## BaGa2Te4 (Cccm)
ML-r2SCAN+rVV10 and r2SCAN results
electron polaron binding energy E_p: 10 meV

## 6H-perovskite Ba3MgSb2O9
ML-r2SCAN results
electron polaron binding energy E_p: 120 meV

## phoenicochroite (Pb2CrO5)
ML-r2SCAN results
electron polaron binding energy E_p: 170 meV

## MgGa2W6Se13S3 (P2_1)
ML-r2SCAN+rVV10 and r2SCAN results
electron polaron binding energy E_p: 7 meV

## LaAlTeO3F4 (P-1)
ML-r2SCAN results
electron polaron binding energy E_p: 344 meV

## spinel NiIn2O4
ML-r2SCAN results
electron polaron binding energy E_p: 66 meV

## SrZn(CO2)2 (Pbca)
ML-r2SCAN results
electron polaron binding energy E_p: 304 meV

## Ni2SnO4 (P4_122)
ML-r2SCAN results
electron polaron binding energy E_p: 68 meV

## Ca2MoH4 (I4/mmm)
ML-r2SCAN results
electron polaron binding energy E_p: 77 meV

## Y2HfO5 (Pnma)
ML-r2SCAN results
electron polaron binding energy E_p: 162 meV

## ZnGa2SnN4 (P21/m)
ML-r2SCAN results
electron polaron binding energy E_p: 27 meV

## MgGaInS4 (I-4)
ML-r2SCAN+rVV10 and r2SCAN results
electron polaron binding energy E_p: 32 meV